Estimated by a model fitted to DFT

P-3m1 BaMg2Bi2(10-11) on Pmc21 AlGaN2(110) [wurtzite (10-10)]
functional: estimated r2SCAN+rVV10
W_sep: 1.22 J m-2

film of brownmillerite Ba2In2O5 (100) on tetragonal InGaSb2 (112) [zincblende (110)]
functional: estimated r2SCAN+rVV10
W_sep: 1.99 J m-2

film of hexagonal MnAs (10-10) on cubic Fe (100)
functional: estimated r2SCAN+rVV10
W_sep: 2.47 J m-2

film of bcc V (110) on orthorhombic BiF3 (101)
functional: estimated r2SCAN+rVV10
remark: this method failed a lab check: work of separation
W_sep: 3.28 J m-2

film of cubic MgAg (111) on cubic Li2Te (111)
functional: estimated r2SCAN+rVV10
remark: this method failed a lab check: work of separation
W_sep: 0.99 J m-2

I-42d ZnSnP2(100) on Cc Ga2Se3(010)
functional: estimated r2SCAN+rVV10
W_sep: 0.73 J m-2

Pm-3n Nb3Ge(100) on Pm-3m YbHg(100)
functional: estimated r2SCAN+rVV10
W_sep: 2.79 J m-2

P42/mnm MoO2(100) on R3m NiS(02-21)
functional: estimated r2SCAN+rVV10
W_sep: 0.74 J m-2